Values estimated by a neural network for known or invented materials (not calculations)

ML-r²SCAN predicts that PbHo2Se4 [Pnma] has a shear modulus G of 26.1 GPa.

ML-r²SCAN gives ScPt4P3 [P4/nmm] a shear modulus G of 36.6 GPa.

ML-r²SCAN predicts that LiSmW2O8 [P2/c] has a shear modulus G of 36.2 GPa.

ML-r²SCAN+rVV10 predicts that Cs6CdBr8 [Fm-3m] has a shear modulus G of 5.7 GPa.

ML-r²SCAN+rVV10 predicts that Sr2InBi4 [P-4m2] has a shear modulus G of 17.1 GPa.

ML-r²SCAN+U predicts that Cu2Hg2O5 [P1] has a shear modulus G of 20.2 GPa.

ML-r²SCAN gives CoBeP6 [P1] a shear modulus G of 89 GPa.

ML-r²SCAN predicts that K2Se2S [F-43m] has a shear modulus G of 8.9 GPa.